# Predictions of a model fitted to DFT for possibly hypothetical materials (not simulated directly)

| compound | theory | remark | barrier height ΦBn [eV] |
|---|---|---|---|
| Ru5Si3(010) [Pbam] contact to CuPN2(110) [I-42d] | ML-r2SCAN+rVV10 with HSE06 band edges | this method failed a lab check | 2.07 |
| Ni3Sn4(001) [C2/m] contact to beryllium sulfide (110) [F-43m] | ML-r2SCAN+rVV10 with HSE06 band edges | this method failed a lab check | 1.68 |
| CoSn(0001) [P6/mmm] contact to gallium(III) selenide (010) [Cc] | ML-r2SCAN+rVV10 with HSE06 band edges | this method failed a lab check | 0.86 |
| MnGa(110) [P4/mmm] contact to lithium selenide (110) [Fm-3m] | ML-r2SCAN+rVV10 with HSE06 band edges | this method failed a lab check | 1.28 |
| ScRh3(110) [Pm-3m] contact to magnesium telluride (10-10) [P63mc] | ML-r2SCAN+rVV10 with HSE06 band edges | this method failed a lab check | 1.61 |
| VRh3(110) [Pm-3m] contact to magnesium orthosilicate (100) [Pnma] | ML-r2SCAN+rVV10 with HSE06 band edges | this method failed a lab check | 2.58 |
| tantalum hemicarbide (0001) [P-3m1] contact to yttrium orthoaluminate (001) [Pnma] | ML-r2SCAN+rVV10 with HSE06 band edges | this method failed a lab check | 2.90 |
| Ti2InN(0001) [P63/mmc] contact to silver(III) oxide (010) [Fdd2] | ML-r2SCAN+rVV10 with HSE06 band edges | this method failed a lab check | 0.46 |
| Pm-3m Ti3AlC(100) on F-43m AlSb(110) | ML-r2SCAN+rVV10 with HSE06 band edges | this method failed a lab check | 0.83 |
| tantalum diboride (0001) [P6/mmm] contact to germanium dioxide (100) [P42/mnm] | ML-r2SCAN+rVV10 with HSE06 band edges | this method failed a lab check | -0.08 |
| tungsten carbide (10-10) [P-6m2] contact to Cu2SiS3(010) [Cc] | ML-r2SCAN+rVV10 with HSE06 band edges | this method failed a lab check | 1.37 |
| MnIr(110) [P4/mmm] contact to Cu2CdSiSe4(010) [Pmn21], lattice match 4 | ML-r2SCAN+rVV10 with HSE06 band edges | this method failed a lab check | 0.65 |
| tantalum diantimonide (10-1) [C2/m] contact to MgPdF6(01-12) [R-3] | ML-r2SCAN+rVV10 with HSE06 band edges | this method failed a lab check | 0.76 |
| Fm-3m Th(100) on P21/c La2SiO5(010) | ML-r2SCAN+rVV10 with HSE06 band edges | this method failed a lab check | 1.42 |
| Ti2AlC(0001) [P63/mmc] contact to magnesium ditelluride (100) [Pa-3] | ML-r2SCAN+rVV10 with HSE06 band edges | this method failed a lab check | 0.80 |
| ZrRu(100) [Pm-3m] contact to Si2CN4(100) [Aea2] | ML-r2SCAN+rVV10 with HSE06 band edges | this method failed a lab check | 2.68 |
| scandium digermanide (010) [Cmcm] contact to yttrium fluorosulfide (10-10) [P63/mmc] | ML-r2SCAN+rVV10 with HSE06 band edges | this method failed a lab check | 0.34 |
| Fm-3m Rh(100) on R-3 TiNb3O6(11-20) | ML-r2SCAN+rVV10 with HSE06 band edges | this method failed a lab check | 0.69 |
| tungsten(110) [Im-3m] contact to gallium fluoride (11-20) [R-3c] | ML-r2SCAN+rVV10 with HSE06 band edges | this method failed a lab check | 1.71 |
| zirconium dodecaboride (100) [Fm-3m] contact to strontium peroxide (001) [I4/mmm] | ML-r2SCAN+rVV10 with HSE06 band edges | this method failed a lab check | 3.14 |
| P6/mmm TaB2(0001) on Aea2 Si2CN4(100) | ML-r2SCAN+rVV10 with HSE06 band edges | this method failed a lab check | 2.92 |
| Fm-3m TiC(100) on P4mm BaTiO3(100) | ML-r2SCAN+rVV10 with HSE06 band edges | this method failed a lab check | 0.56 |
| niobium diarsenide (001) [C2/m] contact to barium magnesium fluoride (010) [Cmc21], lattice match 2 | ML-r2SCAN+rVV10 with HSE06 band edges | this method failed a lab check | 2.12 |
| ruthenium aluminide (100) [Pm-3m] contact to calcium oxide (100) [Fm-3m] | ML-r2SCAN+rVV10 with HSE06 band edges | this method failed a lab check | 2.10 |
| SrTl(110) [Pm-3m] contact to mercury(II) phosphide (100) [P42/nmc] | ML-r2SCAN+rVV10 with HSE06 band edges | this method failed a lab check | -0.11 |
| P-3m1 ZrTe2(0001) on Fm-3m MgO(100) | ML-r2SCAN+rVV10 with HSE06 band edges | this method failed a lab check | 5.11 |
| I4/mcm CuAl2(110) on R-3 In6WO12(0001) | ML-r2SCAN+rVV10 with HSE06 band edges | this method failed a lab check | -0.16 |
| niobium(110) [Im-3m] contact to SrSi6N8(100) [Imm2] | ML-r2SCAN+rVV10 with HSE06 band edges | this method failed a lab check | 1.52 |
| neodymium monosulfide (100) [Fm-3m] contact to gallium phosphide (110) [F-43m] | ML-r2SCAN+rVV10 with HSE06 band edges | this method failed a lab check; 4f levels left out | 1.35 |
| silver subfluoride (01-11) [P-3m1] contact to aluminum nitride (10-10) [P63mc] | ML-r2SCAN+rVV10 with HSE06 band edges | this method failed a lab check | 3.74 |
| Ta2Te3(20-1) [C2/m] contact to barium nickelate (10-10) [P63/mmc] | ML-r2SCAN+rVV10 with HSE06 band edges | this method failed a lab check | 1.73 |
| chromium aluminum carbide (0001) [P63/mmc] contact to Zr3GeO8(103) [I-42m] | ML-r2SCAN+rVV10 with HSE06 band edges | this method failed a lab check | 1.59 |